ML-r²SCAN+rVV10 shifted to the HSE06 gap gives cubic Gd2CdS4 (#227) an efficiency of an ideal solar cell 0.5 μm thick by direct absorption of 12.9 %.

ML-r²SCAN+rVV10 shifted to the HSE06 gap predicts that orthorhombic Cs2CuS2 (#71) has an efficiency of an ideal solar cell 0.5 μm thick by direct absorption of 15.4 %.

ML-r²SCAN shifted to the HSE06 gap predicts that orthorhombic Sr3B2N4 (#64) has an efficiency of an ideal solar cell 0.5 μm thick by direct absorption of 0.2 %.

ML-r²SCAN+U shifted to the HSE06 gap predicts that LiGaCr4O8 (F-43m) has an efficiency of an ideal solar cell 0.5 μm thick by direct absorption of 0.0 %.

ML-r²SCAN+rVV10 shifted to the HSE06 gap gives monoclinic Cs12Cu3P6IrPt2 (#12) an efficiency of an ideal solar cell 0.5 μm thick by direct absorption of 24.0 %.

ML-r²SCAN shifted to the HSE06 gap predicts that monoclinic Ca10(SbO4)6S (#15) has an efficiency of an ideal solar cell 0.5 μm thick by direct absorption of 1.6 %.

ML-r²SCAN shifted to the HSE06 gap gives monoclinic La2TeO6 (#14) an efficiency of an ideal solar cell 0.5 μm thick by direct absorption of 0.1 %.

ML-r²SCAN shifted to the HSE06 gap gives Rb2NaAlO3 (C2/m) an efficiency of an ideal solar cell 0.5 μm thick by direct absorption of 0.0 %.

ML-r²SCAN+rVV10 shifted to the HSE06 gap predicts that rhombohedral K2LiCa3Cd3Sb4Br9 (#166) has an efficiency of an ideal solar cell 0.5 μm thick by direct absorption of 20.0 %.

ML-r²SCAN shifted to the HSE06 gap predicts that hexagonal Sr4Sb2O9 (#176) has an efficiency of an ideal solar cell 0.5 μm thick by direct absorption of 0.0 %.

ML-r²SCAN shifted to the HSE06 gap gives orthorhombic Ba4WN4 (#62) an efficiency of an ideal solar cell 0.5 μm thick by direct absorption of 24.9 %.

ML-r²SCAN shifted to the HSE06 gap predicts that trigonal CoSi2O(PO4)3 (#150) has an efficiency of an ideal solar cell 0.5 μm thick by direct absorption of 4.6 %.

ML-r²SCAN+rVV10 shifted to the HSE06 gap gives triclinic Li2CdGe4Se8 (#2) an efficiency of an ideal solar cell 0.5 μm thick by direct absorption of 17.5 %.

ML-r²SCAN shifted to the HSE06 gap predicts that rhombohedral LiMgAl3Si9O24 (#146) has an efficiency of an ideal solar cell 0.5 μm thick by direct absorption of 0.0 %.

ML-r²SCAN shifted to the HSE06 gap predicts that monoclinic Mg2NiH4 (#15) has an efficiency of an ideal solar cell 0.5 μm thick by direct absorption of 4.0 %.

ML-r²SCAN shifted to the HSE06 gap gives LiRaTbO3 (Cmcm) an efficiency of an ideal solar cell 0.5 μm thick by direct absorption of 0.0 %.

ML-r²SCAN+rVV10 shifted to the HSE06 gap gives AgLuMgSe3 (P21/m) an efficiency of an ideal solar cell 0.5 μm thick by direct absorption of 12.9 %.

ML-r²SCAN+rVV10 shifted to the HSE06 gap predicts that monoclinic Cs2AgScBr6 (#5) has an efficiency of an ideal solar cell 0.5 μm thick by direct absorption of 0.1 %.

ML-r²SCAN shifted to the HSE06 gap predicts that rhombohedral Cs3Na2F9 (#166) has an efficiency of an ideal solar cell 0.5 μm thick by direct absorption of 3.3 %.

ML-r²SCAN+U shifted to the HSE06 gap gives triclinic GeV4O4(AsO4)4 (#2) an efficiency of an ideal solar cell 0.5 μm thick by direct absorption of 5.4 %.

ML-r²SCAN shifted to the HSE06 gap gives Rb2KNpO4 (C2/m) an efficiency of an ideal solar cell 0.5 μm thick by direct absorption of 1.2 %.

ML-r²SCAN+rVV10 shifted to the HSE06 gap gives orthorhombic Rb3GaSb2 (#72) an efficiency of an ideal solar cell 0.5 μm thick by direct absorption of 26.1 %.

ML-r²SCAN shifted to the HSE06 gap gives monoclinic VPbO4F (#12) an efficiency of an ideal solar cell 0.5 μm thick by direct absorption of 0.7 %.

ML-r²SCAN shifted to the HSE06 gap predicts that trigonal Mg2IrCuH6 (#164) has an efficiency of an ideal solar cell 0.5 μm thick by direct absorption of 3.1 %.